Neural-network predictions:

ML-r2SCAN predicts that the (120) surface of barium indium phosphide Ba₃InP₃ in Pnma (from the bulk band edges) has an E_vac − E_VBM of 2.73 eV.
ML-HSE06 gives the Mg₂BaSi₂O₇ (101̄) surface in Cm (from the bulk band edges) an E_vac − E_VBM of 7.96 eV.
ML-HSE06 gives the (105) surface of radium bismuth niobium oxide RaBi₂Nb₂O₉ in I4/mmm (from the bulk band edges) an E_vac − E_VBM of 6.84 eV.
ML-HSE06 predicts that the Sn₂H₃ZrPO₃Cl₂ (001) surface in P1̄ (from the bulk band edges) has an E_vac − E_VBM of 6.62 eV.
ML-HSE06 predicts that the (101) surface of Sn5S6 in C2/m (from the bulk band edges) has an E_vac − E_VBM of 4.78 eV.
ML-r²SCAN+rVV10 predicts that the Ca₃SbI₃ (110) surface in I4₁32 (from the bulk band edges) has an E_vac − E_VBM of 4.74 eV.
ML-HSE06 gives the (001) surface of NaCuCl3 in P-1 (from the bulk band edges) an E_vac − E_VBM of 7.88 eV.
ML-r²SCAN+U gives the Ni₂Ge₃O₈ (100) surface in C2/m (from the bulk band edges) an E_vac − E_VBM of 5.93 eV.
ML-HSE06 gives the (01-12) surface of Sr3CaNb2O9 in P-3m1 (from the bulk band edges) an E_vac − E_VBM of 6.35 eV.
ML-r2SCAN predicts that the SrRa₂TeO₆ (110) surface in P4₂/mnm (from the bulk band edges) has an E_vac − E_VBM of 4.54 eV.
ML-HSE06 predicts that the (001) surface of iron tungsten oxide Fe₂WO₆ in P4₂/mnm (from the bulk band edges) has an E_vac − E_VBM of 6.38 eV.
ML-HSE06 predicts that the Mg₃Cs₆Se₂S₄ (011) surface in Ibam (from the bulk band edges) has an E_vac − E_VBM of 4.00 eV.